Surrogate-model predictions

With surrogate r²SCAN+rVV10, we obtain for PbBi₂S₄ (001) grown on ZnSe (100) a work of separation of 0.5 J/m².
With surrogate r²SCAN+rVV10, we obtain for P63/mmc Lu(0001) on P21/c Co2Al9(101) a work of separation of 3.4 J/m².
With surrogate r²SCAN+rVV10, we obtain for Pnnm CrB4(101) on P4/nmm CaHBr(001) (remark: this method failed a lab check: work of separation) a work of separation of 0.4 J/m².
Calculations on PtSi (011) grown on AgGaS₂ (103) with surrogate r²SCAN+rVV10 (remark: this method failed a lab check: work of separation) yield a work of separation of 1.4 J/m².